# Estimates from a network trained on simulations for real and hypothetical materials (not calculations)

Calculations on magnesium-site manganese in majindeite (Mg2Mo3O8) with ML-HSE (remark: further charges may be stable) yield a transition level above valence band (+1/0) of 1.6 eV.

Calculations on carbon-site phosphorus in calcium carbide (CaC2) (#139) with ML-r2SCAN with HSE06 band edges (remark: further charges may be stable) yield a transition level above valence band (+1/0) of 2.4 eV.

With ML-HSE, we obtain for S on O's site in C6H5K2NaO7 (P-1) (remark: further charges may be stable) a transition level above valence band (+1/0) of 0.9 eV.

With ML-r2SCAN with HSE06 band edges, we obtain for oxygen-site carbon in silica (SiO2) (#122) (remark: further charges may be stable) a transition level above valence band (+1/0) of 1.8 eV.

With ML-DD-RSH-CAM, we obtain for a platinum-on-carbon antisite defect in PtCOI2 (#15) (remark: further charges may be stable) a transition level above valence band (+1/0) of 0.5 eV.

Calculations on Ga on Mg's site in MgCdTe2 (I-42d) with ML-HSE (remark: further charges may be stable) yield a transition level above valence band (+1/0) of 2.1 eV.

With ML-HSE, we obtain for an oxygen interstitial in Eu2WO6 (#19) (remark: further charges may be stable) a transition level above valence band (+1/0) of 1.0 eV.

Calculations on interstitial H in MgHgSe2 (P-4m2) with ML-DD-RSH-CAM (remark: further charges may be stable) yield a transition level above valence band (+1/0) of 1.9 eV.

Calculations on Mg on Zr's site in Sr6ZrO8 (Fm-3m) with ML-HSE (remark: further charges may be stable) yield a transition level above valence band (+1/0) of 1.0 eV.

Calculations on interstitial Ca in CaSn2O5 (P-1) with ML-HSE (remark: further charges may be stable) yield a transition level above valence band (+1/0) of 3.5 eV.

Calculations on a selenium-on-magnesium antisite defect in MgZrAs2Se6 (#1) with ML-r2SCAN+rVV10 with HSE06 band edges (remark: further charges may be stable) yield a transition level above valence band (+1/0) of 0.3 eV.

With ML-r2SCAN with HSE06 band edges, we obtain for interstitial O in CoAl2O4 (P3m1) (remark: further charges may be stable) a transition level above valence band (+1/0) of 0.7 eV.

With ML-HSE, we obtain for a missing palladium atom in PdGeO3 (#12) (remark: further charges may be stable) a transition level above valence band (+1/0) of 0.2 eV.

Calculations on gallium-site ruthenium in zinc gallate (ZnGa2O4) (#227) with ML-HSE (remark: further charges may be stable) yield a transition level above valence band (+1/0) of 2.4 eV.

With ML-HSE, we obtain for La on O's site in NbO(PO4) (P4/n) (remark: further charges may be stable) a transition level above valence band (+1/0) of 3.7 eV.

Calculations on a hafnium-on-titanium antisite defect in HfTi6GeO16 (#4) with ML-r2SCAN with HSE06 band edges (remark: further charges may be stable) yield a transition level above valence band (+1/0) of 0.6 eV.